Machine-learning estimates, not calculations

Formula & Functional & Remark & Work of separation [J/m²] \\
\hline
RuAl(110) on Al2O3(11−20) (corundum structure) & ML-r2SCAN+rVV10 & this method failed a lab check: a work of adhesion's change between two substrates & 1.76 \\
zinc-blende AlSb(110) with a bcc W(110) overlayer & ML-r2SCAN+rVV10 & this method failed a lab check: work of separation & 2.62 \\
tetragonal RbAlF4(100) with a monoclinic Pt6Si5(001) overlayer & ML-r2SCAN+rVV10 & this method failed a lab check: work of separation & 0.38 \\
Pa-3 CuS2(100) on I-42d AgAlS2(101) & ML-r2SCAN+rVV10 & this method failed a lab check: work of separation & 0.42 \\
Ni(001) on Ta-terminated Ta2AlC(0001) & ML-r2SCAN+rVV10 & this method has passed no lab check, and failed one on pairs that react & 5.42 \\
orthorhombic SnS(100) with a rhombohedral Ag3AsSe3(11-20) overlayer & ML-r2SCAN+rVV10 & - & 0.4 \\
cubic ScPt3(111) with a MAX-phase Zr2InN(0001) overlayer & ML-r2SCAN+rVV10 & - & 4.69 \\
cubic Co2MnSi(111) with a bcc Ta(111) overlayer & ML-r2SCAN+rVV10 & - & 4.93 \\
cubic MgPd(110) with a tetragonal CuAl2(211) overlayer & ML-r2SCAN+rVV10 & - & 2.56 \\
rhombohedral Cs2O(10-14) with a P-AuBr(001) overlayer & ML-r2SCAN+rVV10 & - & 0.56 \\
orthorhombic Sr2Ge(001) with a cubic YP(100) overlayer & ML-r2SCAN+rVV10 & this method failed a lab check: work of separation & 0.85 \\
fcc Ag(100) with an antiperovskite Ti3InN(111) overlayer & ML-r2SCAN+rVV10 & - & 2.58 \\
rhombohedral CuFeO2(01-12) with a cubic Ti2C(100) overlayer & ML-r2SCAN+rVV10 & this method failed a lab check: work of separation & 2.72 \\
orthorhombic ThS2(100) with a rock-salt GdSb(100) overlayer & ML-r2SCAN+rVV10 & this method failed a lab check: work of separation & 1.26 \\
rhombohedral TlBiTe2(0001) with a B2 YAg(111) overlayer & ML-r2SCAN+rVV10 & this method failed a lab check: work of separation & 1.86 \\
tetragonal HfSiS(001) with a hexagonal Co(10-10) overlayer & ML-r2SCAN+rVV10 & - & 1.76 \\